magnesium zirconium manganese arsenide (MgZr6Mn3As8) (space group Pmm2, no. 25)
functional: ML-r2SCAN
shear modulus: 62 GPa

Ca4IrIn intermetallic (space group F-43m, no. 216)
functional: ML-r2SCAN
shear modulus: 17.2 GPa